The ML-estimated formation enthalpy of NH₄SeH (P4/nmm, #129) is roughly -0.37 eV/atom.
The ML-estimated fundamental band gap of Dy₄Se₃S₄ is roughly 1.5 eV.